# Predictions of a model fitted to DFT

Calculations on CuPd3La4 (Pmm2) with ML-r2SCAN meta-GGA yield an estimated VBM–CBM gap of 0.00 eV.